Task: estimate the ML-r2SCAN+U and HSE06 result for cubic Mn3B7O13I boracite.
Answer: electronic contribution to the dielectric constant 3.31

Task: estimate the ML-DFT (r2SCAN) result for a neutral Pd vacancy in Cs2Pd2Au [R-3m] (Pd-rich).
Answer: ΔEf 0.39 eV

Q: What does ML-DFT (r2SCAN) give for CaMo2SiO4(PO4)2 [Cm] (remark: without LO-TO splitting)?
A: The highest optical phonon frequency at Γ is 1161 1/cm.

Task: estimate the ML-HSE06 with spin–orbit coupling result for the GaAs/In0.125Al0.1875Ga0.6875As interface, pseudomorphic on GaAs(110) (remark: this method failed a lab check).
Answer: valence band offset of GaAs with respect to In0.125Al0.1875Ga0.6875As 0.03 eV

Task: estimate the ML-r2SCAN+rVV10 result for amorphous Zr0.68Pb0.16Nb0.09Al0.07OxNy (N/(N+O) = 0.29) (remark: a learned potential made the glass).
Answer: Young's modulus of elasticity 118 GPa

Q: What does ML-DFT (r2SCAN) give for BiYO3 [#2]?
A: The predicted bandgap is 3.05 eV.

Task: estimate the ML-DFT (r2SCAN) result for a crystalline Nb3HfN4 electrode on ZrO2 (remark: a learned potential made the glass).
Answer: work of separation with slabs frozen at the interface geometry 2.34 J/m²

Q: What does ML-DFT (r2SCAN) give for Ta4SbS [#51]?
A: The enthalpy of formation is -0.40 eV/atom.

Q: What does an ML model of a learned potential give for amorphous As38Ge31Sb6Se25?
A: The density (d) is 4.79 g/cc.

Task: estimate the ML-r2SCAN+rVV10 result for Sr8AgAs5 [#82] (temperature: 300).
Answer: average LTC at 300 K excluding isotope scattering, from r2SCAN Boltzmann transport calculations 1.22 W m-1 K-1

Q: What does ML-r2SCAN with HSE06's shift give for amorphous In42Al35Se16Ti7 oxide (remark: a learned potential made the glass; this method failed a lab check)?
A: The predicted Tauc band gap is 3.67 eV.

Q: What does ML-HSE06 with spin–orbit coupling give for Al0.9375Ga0.0625As0.625P0.375/Al0.8125Ga0.1875As0.5Sb0.5 on InP(001) (remark: this method failed a lab check)?
A: The valence band offset of Al0.9375Ga0.0625As0.625P0.375 with respect to Al0.8125Ga0.1875As0.5Sb0.5 is -0.49 eV.

Task: estimate the ML-r2SCAN and r2SCAN+rVV10 result for BaP4Te2 [#62].
Answer: electronic contribution to the dielectric constant 9.8

Task: estimate the ML-r2SCAN+rVV10 result for P6_3mc MgTe(10-10) deposited on Fd-3m Ge(111), fit 2 (remark: this method failed a lab check).
Answer: separation work 0.95 J/m²

Task: estimate the ML-DFT (r2SCAN) result for amorphous Fe0.7Ba0.2B0.1 (remark: a learned potential made the glass; the modulus is about 15% above a fully relaxed glass's).
Answer: Young's modulus of elasticity 50.7 GPa

Task: estimate the ML-r2SCAN+rVV10 result for the PdAsS bilayer (remark: this method failed a lab check).
Answer: interfacial work of separation 0.458 J/m²